None of the values below was calculated or measured; each is a machine-learned estimate of what the named method would yield. Some random noise has been added.

With exchange and correlation described by surrogate r²SCAN, the best-site segregation energy for Zn at a site normally held by Si at the buried interface of Cu-covered Si(001) (remark: an idealized interface) is -1.9 eV.
Q: What is the surrogate r²SCAN bulk-to-interface segregation energy for Os on SiGe(001) with As substituting for Si at the interface (remark: an idealized interface)? A: -0.70 eV.
Result for the Sc$_{5}$Si$_{3}$/Si(111) heterointerface hosting a single Fe interstitial (remark: an idealized interface), surrogate r²SCAN level, interfacial segregation energy: -3.10 eV.
Result for the Al_Si substitutional defect at an interface site in the IrSi (MnP type)/Si(110) stack (remark: an idealized interface), surrogate r²SCAN level, segregation energy (negative when the best interface site is more stable than a site inside the semiconductor): -1.7 eV.
When a single Zn atom replacing Si at the junction of GdSi$_{2}$ and Si(110) (remark: an idealized interface) is treated with surrogate r²SCAN, the segregation energy (energy change on moving the dopant from inside the semiconductor to its most stable interface site) is -2.15 eV.
According to surrogate r²SCAN, the bulk-to-interface segregation energy for the ScGe (CrB type)/Si(110) heterointerface hosting interstitial Zn (remark: an idealized interface) equals -2.3 eV.
